At the ML-r2SCAN with HSE06 band edges level, copper replacing magnesium in magnesium diselenite (MgSe2O5) [Pbcn] (remark: further charges may be stable) shows a charge-state transition level (+1/0) referenced to the VBM of 0.45 eV.